Estimates for ideal, clean interfaces

Q: What does ML-estimated r2SCAN+rVV10 give for I4/mcm Co2B(211) on Fm-3m Co2MnGa(110)?
A: The work of separation is 4.3 J/m^2.

Q: What does ML-estimated r2SCAN+rVV10 give for Rb2HgO2 (101) on KNdS2 (10-11)?
A: The work of separation is 0.7 J/m^2.

Q: What does ML-estimated r2SCAN+rVV10 give for ZrS (001) on LaGa2 (0001)?
A: The work of separation is 1.6 J/m^2.

Q: What does ML-estimated r2SCAN+rVV10 give for Ti2Se (100) on Mg2Sn (110) (remark: this method failed a lab check: work of separation)?
A: The work of separation is 1.7 J/m^2.

Q: What does ML-estimated r2SCAN+rVV10 give for BeF2 (10-11) on PbBr2 (100)?
A: The work of separation is 0.3 J/m^2.

Task: estimate the ML-estimated r2SCAN+rVV10 result for BaNbO3 (100) on Cu2ZnGeTe4 (001) (remark: this method failed a lab check: work of separation).
Answer: work of separation 1.6 J/m^2

Q: What does ML-estimated r2SCAN+rVV10 give for R-3m Sr2NI(11-20) on Fm-3m BaO(100)?
A: The work of separation is 0.7 J/m^2.

Q: What does ML-estimated r2SCAN+rVV10 give for NiAl (110) in contact with orthorhombic perovskite-type CaZrO3 (001) (remark: this method failed a lab check: a work of adhesion's change between two substrates)?
A: The work of separation is 1.3 J/m^2.

Task: estimate the ML-estimated r2SCAN+rVV10 result for FeB (110) on Ni (111).
Answer: work of separation 3.9 J/m^2

Q: What does ML-estimated r2SCAN+rVV10 give for Dy (10-10) on Ti3Se4 (11-20)?
A: The work of separation is 2 J/m^2.

Task: estimate the ML-estimated r2SCAN+rVV10 result for P63/mmc Zr2InN(0001) on I4/mcm Fe2B(211).
Answer: work of separation 4.8 J/m^2

Q: What does ML-estimated r2SCAN+rVV10 give for Fm-3m Au(111) on Cmcm YGe(001)?
A: The work of separation is 2.2 J/m^2.

Q: What does ML-estimated r2SCAN+rVV10 give for PbS (111) on LaOF (101)?
A: The work of separation is 0.4 J/m^2.

Q: What does ML-estimated r2SCAN+rVV10 give for Au (100) on BaNb7O9 (001)?
A: The work of separation is 1.4 J/m^2.

Task: estimate the ML-estimated r2SCAN+rVV10 result for HfTe3 (001) on Ti (0001).
Answer: work of separation 2.2 J/m^2

Task: estimate the ML-estimated r2SCAN+rVV10 result for Al (001) in contact with fluorite-type BaF2 (111) (remark: this method failed a lab check: a work of adhesion's change between two substrates).
Answer: work of separation 0.5 J/m^2

Q: What does ML-estimated r2SCAN+rVV10 give for Pm-3m TiRe(111) on Fm-3m PtIn2(111)?
A: The work of separation is 4 J/m^2.

Q: What does ML-estimated r2SCAN+rVV10 give for Cmcm InI(010) on I-4 ZnGa2S4(100)?
A: The work of separation is 0.2 J/m^2.

Q: What does ML-estimated r2SCAN+rVV10 give for Zr (10-10) on ZrMo2 (111)?
A: The work of separation is 5.4 J/m^2.

Task: estimate the ML-estimated r2SCAN+rVV10 result for TiRu (100) on Hf (10-10).
Answer: work of separation 5.3 J/m^2

Q: What does ML-estimated r2SCAN+rVV10 give for NbTe2 (20-1) on ScPd3 (111)?
A: The work of separation is 1.6 J/m^2.

Q: What does ML-estimated r2SCAN+rVV10 give for Ir (111) in contact with MnP-type PtSi (210) (remark: this method has passed no lab check, and failed one on pairs that react)?
A: The work of separation is 3.6 J/m^2.

Q: What does ML-estimated r2SCAN+rVV10 give for Zr2Ni (110) on KF (100) (remark: this method failed a lab check: work of separation)?
A: The work of separation is 0.9 J/m^2.

Q: What does ML-estimated r2SCAN+rVV10 give for TbZn (100) on cubic NbN (100)?
A: The work of separation is 2.6 J/m^2.